Estimated by a model fitted to DFT

Task: estimate the ML-predicted hybrid DFT (HSE06) result for the Sn-Re pair (Sn_Hf–Re_Hf) in monoclinic HfO2 (#14).
Answer: Eb (positive means attraction) for Re_Hf^{×} + Sn_Hf′′ → (Re_Hf–Sn_Hf)′′ 0.13 eV

Task: estimate the ML-hybrid DFT (HSE06) result for the Ca-C pair (Ca_Zr–C_Zr) in baddeleyite (ZrO2).
Answer: Eb (positive means attraction) for Fermi level at the host's own trapped hole's level 0.92 eV

Q: What does surrogate hybrid DFT (HSE06) give for the Mn-N pair (Mn_i–N_B) in h-BN (remark: shallow levels aren't counted)?
A: The (+2/+1) defect level above the top of the valence band is 0.69 eV.

Task: estimate the ML-estimated hybrid DFT (HSE06) result for the C-Si pair (C_i–Si_N) in GaN.
Answer: Eb (positive means attraction) for Si_N′ + C_i^{×} → (Si_N–C_i)′ 0.86 eV

Task: estimate the estimated hybrid DFT (HSE06) result for the P-Ga pair (P_O–Ga_Zn) in ZnO.
Answer: Eb (positive means attraction) for Ga_Zn^{•} + P_O^{×} → (Ga_Zn–P_O)^{•} 0.19 eV

Task: estimate the surrogate hybrid DFT (HSE06) result for As on Si's site next to interstitial vanadium (V, which isn't a vacancy) in diamond cubic Si (Fd-3m).
Answer: Eb (positive means attraction) for As_Si^{•} + vanadium_i^{•} → (As_Si–vanadium_i)^{••} -0.27 eV

Task: estimate the ML-estimated hybrid DFT (HSE06) result for the F-Cu pair (F_i–Cu_Ca) in fluorite CaF2 (remark: shallow levels aren't counted).
Answer: (-2/-4) defect level above the top of the valence band 9.29 eV

Task: estimate the surrogate hybrid DFT (HSE06) result for the As-As pair (As_Si–As_O) in alpha-quartz SiO2 (#154).
Answer: Eb (positive means attraction) for As_O′ + As_Si^{•} → (As_O–As_Si)^{×} 3.36 eV

Task: estimate the ML-hybrid DFT (HSE06) result for the H-C pair (H_i–C_Si) in sinoite (Si2N2O).
Answer: Eb (positive means attraction) for EF at midgap 1.04 eV

Q: What does ML-estimated DFT (r2SCAN) give for C migration by the interstitial mechanism in GeO2 (P42/mnm) (rutile, charge 0)?
A: The migration barrier is 1.71 eV.

Q: What does ML-predicted hybrid DFT (HSE06) give for the Ti-Sb pair (Ti_Y–Sb_Y) in C-type Y2O3?
A: The Eb (positive means attraction) for Sb_Y′′ + Ti_Y^{×} → (Sb_Y–Ti_Y)′′ is 0.58 eV.

Q: What does surrogate hybrid DFT (HSE06) give for Ge on Ga's site next to interstitial K in zinc-blende GaAs (F-43m)?
A: The Eb (positive means attraction) for Ge_Ga^{•} + K_i^{•} → (Ge_Ga–K_i)^{••} is -0.3 eV.

Q: What does ML-predicted hybrid DFT (HSE06) give for the O-Hf pair (O_P–Hf_In) in InP?
A: The Eb (positive means attraction) for neutral defects is 0.63 eV.

Task: estimate the ML-hybrid DFT (HSE06) result for the Te-La pair (Te_Se–La_W) in 2H-WSe2 (#194).
Answer: Eb (positive means attraction) for neutral defects 0.19 eV

Task: estimate the ML-hybrid DFT (HSE06) result for the P-B pair (P_Ge–B_Si) in zinc-blende Si0.5Ge0.5 (an ordered alloy).
Answer: Eb (positive means attraction) for B_Si′ + P_Ge^{•} → (B_Si–P_Ge)^{×} 0.3 eV

Q: What does ML-estimated hybrid DFT (HSE06) give for the Zn-Si pair (Zn_i–Si_Zn) in ZnSe (remark: shallow levels aren't counted)?
A: The (+2/+1) defect level above the top of the valence band is 1.92 eV.